These calculated values have been blurred a little, so none is exact.

Q: What is the approximate HSE06 association energy for neutral pair from neutral constituents (energy cost of separating the pair) for a nitrogen substitutional on phosphorus neighboring an indium vacancy in zinc-blende indium(III) phosphide (remark: N_P–v_In(0) can rearrange into a lower defect; the host may rearrange around N_P–v_In(0); N_P–v_In can rearrange into a lower defect; v_In(0) can rearrange into a lower defect; the host may rearrange around v_In(0); v_In can rearrange into a lower defect)? A: about 0.61 eV.
Here the barrier to migration along the (0 0 1) plane for Wᵢ migration in wurtzite gallium(III) nitride (q=+3, unpaired electrons: 1) is given by approximate HSE06 as about 0.9 eV.
For the association energy for (V(O)–V(O))⁰ formed from V(O)⁰ + V(O)⁰ (energy cost of separating the pair) of an oxygen divacancy in beta-gallia, approximate PBE0 yields 0.09 eV.
Density functional theory with approximate HSE06 puts the ε(4+/+) − Ev for a nitrogen substitutional on oxygen neighboring an oxygen vacancy in bixbyite indium sesquioxide (Ia-3) (remark: the host may rearrange around N_O–v_O(+4)) at 1.21 eV.
When W in Mo at 900 K is treated with approximate r2SCAN, the grain boundary segregation free energy is 0.1 eV.
[approximate r2SCAN+rVV10 with HSE06 band edges] The band offset VBM(MoTeS) − VBM(WSTe) for a WSTe/MoTeS van der Waals heterostructure (remark: unreliable, as it has next to no gap; this method failed a lab check: barrier for holes) is -0.7 eV.
For a system consisting of a silicon-on-nitrogen antisite defect neighboring a silicon-on-nitrogen antisite defect in β-trisilicon tetranitride, the approximate HSE06 metastable ε(-/2-) − Ev is 4.75 eV.
In approximate HSE06 + SOC, the impurity segregation energy from the bulk associated with the Sn-for-Si substitution at plane 4, site 3 (4-fold coordinated by Si) in a-Ni₀.₅₀Si₀.₅₀-on-Si contact sample 4 is about 0.15 eV.
For bismuth germanate (110) [I-43d]/lanthanum aluminate (110) [Pm-3m], we find the approximate r2SCAN+rVV10 with HSE06 band edges band offset VBM(Bi₄Ge₃O₁₂) − VBM(LaAlO₃) to be about -0.92 eV.
According to approximate r2SCAN with HSE06 band edges, the EF − Ev at the interface for NiSi on Si(001), with segregated Pd (remark: this method failed its lab check) equals 0.72 eV.
At the approximate r2SCAN level, the grain boundary segregation free energy for N in Ta at 600 K is about -0.7 eV.
We report the approximate HSE06 + SOC band offset CBM(MgS₀.₆₈₇₅Se₀.₃₁₂₅) − CBM(Hg₀.₅Zn₀.₅Se) for the Hg₀.₅Zn₀.₅Se–MgS₀.₆₈₇₅Se₀.₃₁₂₅ heterointerface grown on InP(110) as about 1.70 eV.
For the migration barrier Em in the [0 0 1] direction for Sb migration by the interstitial mechanism in SnO2 (P42/mnm, rutile, charge +5) (remark: In r2SCAN a form with the displaced host atom further from the guest, or the host further rearranged, lies up to 0.4 eV below the lowest compact form), the approximate r2SCAN value is 1.8 eV.
With approximate r2SCAN, the change in ΔEv and ΔEc (GaP − Si) for GaP on Si(001) with Ge incorporated on Si sites at the interface (0.84×10¹⁴ per cm²) is about -0.03 eV.
The predicted ε(4-/5-) − Ev for a tungsten substitutional on hafnium neighboring an yttrium substitutional on hafnium in ordered Hf₀.₅Zr₀.₅O₂ (Pc, an ordered alloy) (remark: some electrons of W_Hf–Y_Hf(-4) may be the host's own; some electrons of W_Hf–Y_Hf(-5) may be the host's own; W_Hf–Y_Hf(-5) may not be converged), using approximate PBE0, is 6.08 eV.
Approximate HSE06 puts the ΔE (interstitial in GaAs interior minus main interface site) for In₀.₅Ga₀.₅P on GaAs(001) with Cu incorporated interstitially at the interface (1.56×10¹⁴ per cm²) at 0.1 eV.
Going by approximate HSE06, the Ec − ε(+/0) for chlorine in an interstitial position in diamond cubic elemental silicon (Fd-3m) should be about 0.21 eV.
